Machine-learning estimates, not calculations

crystal & method & remark & work of separation W_sep [J m-2] \\
\hline
cubic Ta(110) on a hexagonal CdBr2(0001) [4H polytype] substrate & ML-predicted r2SCAN+rVV10 & this method failed a lab check: work of separation & 0.73 \\
cubic LaTe(100) on a tetragonal CoGa3(001) substrate & ML-predicted r2SCAN+rVV10 & - & 1.82 \\
Fd-3m LiGa(111) on Fm-3m InTe(111) & ML-predicted r2SCAN+rVV10 & - & 1.2 \\
cubic ScAl3(100) on a hexagonal Cr2AlC(0001) substrate & ML-predicted r2SCAN+rVV10 & - & 4.41 \\
hexagonal GaS(0001) on an orthorhombic Cu2ZnSiS4(010) substrate & ML-predicted r2SCAN+rVV10 & - & 0.31 \\
Pm-3m Na3OCl(100) on Pm-3m CsBr(110) & ML-predicted r2SCAN+rVV10 & - & 0.38 \\
tetragonal MnPt(001) on a cubic ZrRh3(100) substrate & ML-predicted r2SCAN+rVV10 & - & 5.54 \\
orthorhombic Bi2Al4O9(100) on a monoclinic LaTaO4(100) substrate & ML-predicted r2SCAN+rVV10 & - & 0.89 \\
tetragonal Sr3SiO5(110) on an orthorhombic TlF(100) substrate & ML-predicted r2SCAN+rVV10 & - & 0.65 \\
R-3m Ti8C5(01-12) on Pm-3m LuPd(100) & ML-predicted r2SCAN+rVV10 & - & 2.59 \\
rhombohedral Bi(0001) on a hexagonal WC(11-20) substrate & ML-predicted r2SCAN+rVV10 & - & 1.64 \\
orthorhombic BaCu2Se2(001) on a cubic AlSb(110) substrate & ML-predicted r2SCAN+rVV10 & - & 0.97 \\
trigonal Ti3O(0001) on a cubic TmAu(111) substrate & ML-predicted r2SCAN+rVV10 & - & 3.35 \\
I-4 Zr3Te(110) on Pnma ZrPtGe(100) & ML-predicted r2SCAN+rVV10 & - & 4.05 \\
I4/mmm TiGa3(001) on P4/nmm ZrSiSe(001) & ML-predicted r2SCAN+rVV10 & - & 1.4 \\
tetragonal TiAl(001) on a cubic Si(111) substrate & ML-predicted r2SCAN+rVV10 & this method failed a lab check: work of separation & 3.98 \\
cubic Co2FeAl(110) on a hexagonal LaGa2(10-12) substrate & ML-predicted r2SCAN+rVV10 & - & 2.55 \\
cubic CoSi(100) on a tetragonal TiH2(101) substrate & ML-predicted r2SCAN+rVV10 & - & 2.47 \\
hexagonal Sc2O2S(0001) on a tetragonal Pr2O2Te(101) substrate & ML-predicted r2SCAN+rVV10 & - & 0.51 \\
Cmcm SrSn(001) on I4/mcm Co2B(101) & ML-predicted r2SCAN+rVV10 & - & 2.11 \\
orthorhombic Ag3Sn(100) on an orthorhombic ScGe(001) substrate & ML-predicted r2SCAN+rVV10 & - & 1.55 \\
Pm-3m TiTc(100) on Fd-3m Gd2Ti2O7(100) & ML-predicted r2SCAN+rVV10 & this method failed a lab check: work of separation & 1.77 \\
trigonal CaZn2P2(0001) on a tetragonal CaGeN2(110) substrate & ML-predicted r2SCAN+rVV10 & - & 1.18 \\
rhombohedral PdCoO2(0001) on a tetragonal AgYTe2(001) substrate & ML-predicted r2SCAN+rVV10 & this method failed a lab check: work of separation & 2.33 \\